At the ML-r²SCAN with HSE06 band edges level, O replacing P in cadmium diphosphide [Pna2_1, no. 33] (growth conditions giving the lowest defect formation energy) (remark: further charges may be stable) shows a defect formation energy at mid-gap of 2.25 eV.
According to ML-r²SCAN+rVV10 with HSE06 band edges, interstitial H in ScAl3Se6 [P-31c, no. 163] (growth conditions giving the lowest defect formation energy) (remark: further charges may be stable) has a defect formation energy at mid-gap of 1.45 eV.
According to ML-r²SCAN+rVV10 with HSE06 band edges, Sn on Te's site in K9Sb3Te8W2S8 [P63/mmc] (in the growth that favours it most) (remark: further charges may be stable) has a defect formation energy at mid-gap of 1.68 eV.
At the ML-r²SCAN with HSE06 band edges level, Mg replacing Li in Li4TaNb3O12 [R3, no. 146] (growth conditions giving the lowest defect formation energy) (remark: further charges may be stable) shows a defect formation energy at mid-gap of -1.35 eV.
According to ML-r²SCAN with HSE06 band edges, a Te antisite on the Al site in LiAlTe2O6 [C2/c, no. 15] (growth conditions giving the lowest defect formation energy) (remark: further charges may be stable) has a defect formation energy at mid-gap of 1.33 eV.
At the ML-r²SCAN with HSE06 band edges level, a Te antisite on the Se site in Cs2Te2Se [C2/c, no. 15] (growth conditions giving the lowest defect formation energy) (remark: further charges may be stable) shows a defect formation energy at mid-gap of -0.04 eV.
According to ML-r²SCAN with HSE06 band edges, Mg replacing In in Sc3InS6 [R3, no. 146] (growth conditions giving the lowest defect formation energy) (remark: further charges may be stable) has a defect formation energy at mid-gap of 0.18 eV.
At the ML-r²SCAN with HSE06 band edges level, O on S's site in Ca2SiS4 [Pnma] (in the growth that favours it most) (remark: further charges may be stable) shows a defect formation energy at mid-gap of 1.02 eV.
At the ML model of the study of a defect (r²SCAN+rVV10, against HSE06's band edges) level, interstitial Na in MgBeGe2As4 [I-4, no. 82] (remark: further charges may be stable) shows a formation energy of the defect with the Fermi level at mid-gap, under growth conditions that favour it of 1.69 eV.
At the ML-r²SCAN+rVV10 with HSE06 band edges level, Tm on Li's site in Li2BiSe2S [P-1] (in the growth that favours it most) (remark: further charges may be stable) shows a defect formation energy at mid-gap of 1.13 eV.
According to ML-r²SCAN+rVV10 with HSE06 band edges, an O antisite on the Ga site in gallium oxide [P-1, no. 2] (growth conditions giving the lowest defect formation energy) (remark: further charges may be stable) has a defect formation energy at mid-gap of 5.86 eV.
According to ML-r²SCAN+rVV10 with HSE06 band edges, Ag replacing Zn in Zn4TeS3 [P-43m, no. 215] (growth conditions giving the lowest defect formation energy) (remark: further charges may be stable) has a defect formation energy at mid-gap of 0.37 eV.
According to ML-r²SCAN with HSE06 band edges, a native Mg interstitial in MgZnS2 [I-42d, no. 122] (growth conditions giving the lowest defect formation energy) (remark: further charges may be stable) has a defect formation energy at mid-gap of 1.79 eV.
At the ML model of the study of a defect (r²SCAN, against HSE06's band edges) level, interstitial H in CuHgMg5AlTe8 [P-42m, no. 111] (remark: further charges may be stable) shows a formation energy of the defect with the Fermi level at mid-gap, under growth conditions that favour it of 1.66 eV.
According to ML-r²SCAN with HSE06 band edges, Be on Ba's site in Ba2BeIn2Se6 [Cc] (in the growth that favours it most) (remark: further charges may be stable) has a defect formation energy at mid-gap of 1.46 eV.
According to ML-r²SCAN+rVV10 with HSE06 band edges, an Ag vacancy in Ag2NbV2S6 [P-1, no. 2] (growth conditions giving the lowest defect formation energy) (remark: further charges may be stable) has a defect formation energy at mid-gap of 0.16 eV.
According to ML-r²SCAN with HSE06 band edges, O vacancy in Sb14Mo5O36 [C2] (in the growth that favours it most) (remark: further charges may be stable) has a defect formation energy at mid-gap of 0.49 eV.
At the ML model of the study of a defect (r²SCAN, against HSE06's band edges) level, interstitial S in In3AlP4 [P-43m] (remark: further charges may be stable) shows a formation energy of the defect with the Fermi level at mid-gap, under growth conditions that favour it of 2.37 eV.
At the ML-r²SCAN with HSE06 band edges level, a native N interstitial in LiCaFeN2 [C2/m, no. 12] (growth conditions giving the lowest defect formation energy) (remark: further charges may be stable) shows a defect formation energy at mid-gap of 2.43 eV.
According to ML-r²SCAN with HSE06 band edges, Ru replacing Ga in BaGaAlS4 [C2/m, no. 12] (growth conditions giving the lowest defect formation energy) (remark: further charges may be stable) has a defect formation energy at mid-gap of 1.50 eV.
At the ML-r²SCAN with HSE06 band edges level, a native N interstitial in lithium guanidinate [P2_1/c, no. 14] (growth conditions giving the lowest defect formation energy) (remark: further charges may be stable) shows a defect formation energy at mid-gap of 3.83 eV.
At the ML-r²SCAN with HSE06 band edges level, H replacing O in hafnium titanate [P-1, no. 2] (growth conditions giving the lowest defect formation energy) (remark: further charges may be stable) shows a defect formation energy at mid-gap of -0.18 eV.
According to ML-r²SCAN with HSE06 band edges, Si on B's site in YB3O6 [Ibam] (in the growth that favours it most) (remark: further charges may be stable) has a defect formation energy at mid-gap of 1.19 eV.
At the ML-r²SCAN+rVV10 with HSE06 band edges level, Ca replacing Cs in Cs2Ga2Te5 [C2/c, no. 15] (growth conditions giving the lowest defect formation energy) (remark: further charges may be stable) shows a defect formation energy at mid-gap of 1.16 eV.